Output of a DFT surrogate for known or invented materials (not simulated directly).

[ML-DFT-r2SCAN] Ca₈AsN₃I₄ [R-3m, #166]: r2SCAN band gap without spin-orbit coupling = 2.2 eV
[ML-DFT-r2SCAN] La₂Br₂Cl₂OF₄ [C2, #5]: r2SCAN band gap without spin-orbit coupling = 2.3 eV